Machine-learning estimates for real and hypothetical materials

Cs4CaMg3Cd12Sb12 (Pm-3m) by ML-r2SCAN+rVV10 → hole effective mass m_p* 0.5 m0
Cu(111)–NiGe(210) (MnP type) interface by ML-r2SCAN+rVV10 (remark: this method failed a lab check) → W_sep 2.6 J/m2
V2PbS (R-3m), (10-14) surface by ML-DFT-r2SCAN → WF 3.9 eV
orthorhombic Sr3GaN3 (Pnma) by ML-DFT-r2SCAN → ε_s 17
amorphous Al52Si28Zr20 oxide by ML-r2SCAN+rVV10 (remark: a learned potential made the glass) → formation energy -3.2 eV atom⁻¹
cubic ZrNb2W (Fm-3m), (100) face by ML-RPBE → DFT-RPBE adsorption energy E_ads of H -0.8 eV
rhombohedral KMgAsO4 (R-3), In atom occupying an As lattice site (In_As) by ML-r2SCAN with HSE06 band edges (remark: further charges may be stable) → transition level ε(0/-) measured from the VBM 2.6 eV
cubic CrFe4Ni (F-43m) by ML-DFT-r2SCAN → shear modulus 85 GPa